Crystal; Space group; Theory; Smallest principal plasma frequency [eV]
Bi₅CrV₄; No. 123; ML-DFT-r2SCAN; 1.16
Bi₂NiTi₅; No. 140; ML-DFT-r2SCAN; 1.49
Mg3TaPd4; P4/mmm; ML-DFT-r2SCAN; 5.20
AgIn₄Pt₅; No. 123; ML-DFT-r2SCAN; 5.96
Ga₂Mo₂Ti; No. 127; ML-DFT-r2SCAN; 1.88
SrPt3Bi2; P6/mmm; ML-DFT-r2SCAN; 3.74
Ni3Ir14Rh3; R3m; ML-DFT-r2SCAN; 4.38
Ca2AgIn3Ge4; P-4m2; ML-DFT-r2SCAN; 1.70
Ti5Pd; Cmcm; ML-DFT-r2SCAN; 1.89
B₂NbPt₅; No. 72; ML-DFT-r2SCAN; 2.94
MnSeS2; Pmmn; ML-r2SCAN+rVV10; 0.21
Au₂CoRuSc₄; No. 166; ML-DFT-r2SCAN; 3.27
Cu₃IrLa₄; No. 25; ML-DFT-r2SCAN; 2.73
Ag₇Au₆Bi₃PtRu; No. 12; ML-DFT-r2SCAN; 3.27
La₂Sb₂Si; No. 12; ML-DFT-r2SCAN; 1.53
Pd7AgAl2; I4/mmm; ML-DFT-r2SCAN; 4.48
BiLa₄SiTe₂; No. 10; ML-r2SCAN+rVV10; 2.91
C₄NY₈; No. 166; ML-DFT-r2SCAN; 0.94
Ag₄YZn₂; No. 139; ML-DFT-r2SCAN; 5.36
AgCo₄; No. 139; ML-DFT-r2SCAN; 6.15
In₈IrPt₃ScY₃; No. 1; ML-DFT-r2SCAN; 2.34
Ga₃Ir₄La₂Ti; No. 115; ML-DFT-r2SCAN; 2.06
Ba₄Ge₅SnSr; No. 187; ML-DFT-r2SCAN; 1.04
AlRh₄Zn₅; No. 123; ML-DFT-r2SCAN; 3.95